Rough figures, taken from calculations and perturbed at random

When interstitial Fe diffusion in 4H-SiC (space group P6_3mc) (net charge 0, unpaired electrons: 2) is calculated with approximate r²SCAN, the E_mig within the (0 0 1) plane is 2.61 eV.

We ran approximate HSE06 on B substituting for Al adjacent to Ca substituting for Al (BAl–CaAl) in wurtzite AlN and found that its pairing energy (Fermi level at the valence band maximum, energy released on pairing) is 0.31 eV.

When F substituting for O adjacent to N substituting for O (FO–NO) in InGaZnO4 (space group P2/m) (ordered alloy phase) is calculated with approximate HSE06 (remark: F_O–N_O(+4) may not be converged; the host may rearrange around N_O(+3); N_O(+3) may not be converged), the pairing energy (F_O[1+] + N_O[3+] → (F_O–N_O)[4+], energy released on pairing) is -1.48 eV.

When Cl substituting for Se adjacent to a Se vacancy (ClSe–VSe) in 2H-WSe2 (space group P6_3/mmc) is calculated with approximate HSE06, the donor ionization energy (1+/0) is 0.53 eV.

When Y substituting for Hf adjacent to Y substituting for Zr (YHf–YZr) in ordered Hf0.5Zr0.5O2 (space group Pc) (ordered alloy phase) is calculated with approximate HSE06, the pairing energy (Y_Hf[1-] + Y_Zr[1-] → (Y_Hf–Y_Zr)[2-], energy released on pairing) is -0.14 eV.

We ran approximate HSE06 on Si substituting for Y adjacent to an O vacancy (SiY–VO) in bixbyite Y2O3 and found that its pairing energy (Fermi level at the host's own trapped hole's level, energy released on pairing) is 0.16 eV.

We ran approximate HSE06 on Al on Zn's site next to F on O's site in wurtzite ZnO (space group P63mc) and found that its pairing energy (neutral pair from neutral constituents, energy released on pairing) is -0.9 eV.

When C substituting for Si adjacent to a Si vacancy (CSi–VSi) in zinc-blende Si0.5Ge0.5 (ordered alloy phase) is calculated with approximate HSE06 (remark: C_Si–v_Si(0) can rearrange into a lower defect; C_Si–v_Si can rearrange into a lower defect; C_Si(0) can rearrange into a lower defect), the pairing energy (C_Si[0] + V_Si[0] → (C_Si–V_Si)[0], energy released on pairing) is 0.05 eV.

When Sc substituting for Ga adjacent to a N self-interstitial (Sc_Ga–N_i) in hexagonal GaN is calculated with approximate HSE06, the pairing energy (neutral pair from neutral constituents, energy released on pairing) is 0.96 eV.

When S substituting for O adjacent to an O vacancy (SO–VO) in monoclinic HfO2 is calculated with approximate HSE06 (remark: a level of S_O–v_O may be missing), the (4+/2+) level relative to the valence band maximum is 1.4 eV.

When Be substituting for B adjacent to a N-on-B antisite (BeB–NB) in h-BN (space group P6_3/mmc) is calculated with approximate HSE06, the pairing energy (Be_B[1-] + N_B[1+] → (Be_B–N_B)[0], energy released on pairing) is 1.51 eV.

We ran approximate HSE06 on P substituting for Si adjacent to a Si vacancy (PSi–VSi) in low quartz (SiO2) (remark: P_Si–v_Si(+1) may not be converged) and found that its pairing energy (P_Si[1+] + V_Si[0] → (P_Si–V_Si)[1+], energy released on pairing) is 0.74 eV.

When P substituting for S adjacent to Se substituting for S (PS–SeS) in 2H-MoS2 (space group P6_3/mmc) is calculated with approximate HSE06 (remark: P_S–Se_S(-1) has its parts in two layers), the pairing energy (neutral pair from neutral constituents, energy released on pairing) is 0.08 eV.

When N on O's site next to Si on Ga's site in β-Ga2O3 (space group C2/m) is calculated with approximate HSE06, the (2+/1+) level's depth below the conduction band minimum is 3.25 eV.

We ran approximate r²SCAN on the Co–vacancy pair moving on the Ti sublattice in hcp Ti (space group P6_3/mmc) (remark: The search reached its limit of time before it had tried every likely hop, so a lower path is likelier than usual) and found that its migration barrier in all three dimensions is 0.71 eV.

We ran approximate HSE06 on Ti on Si's site next to interstitial H in β-Si3N4 (space group P63/m) and found that its acceptor ionization energy (0/1-) is 3.4 eV.